Estimates for ideal, clean interfaces

When HfB₁₂(111) [Fm-3m] deposited on TaSb₂(001) [C2/m] is calculated with ML-r2SCAN+rVV10, the interface separation energy is 4.25 J/m².
We ran ML-r2SCAN+rVV10 on Ac(111) [Fm-3m] deposited on SiO₂(110) [I-42d] (remark: this method failed a lab check: work of separation) and found that its interface separation energy is 2.49 J/m².
We ran ML-r2SCAN+rVV10 on LaYO₃(110) [Pnma] deposited on RbErO₂(0001) [R-3m] and found that its interface separation energy is 0.55 J/m².
When Sr₃Ti₂O₇(001) [I4/mmm] deposited on Ga₂AsP(100) [P-4m2] [zincblende (110)] is calculated with ML-r2SCAN+rVV10, the interface separation energy is 0.88 J/m².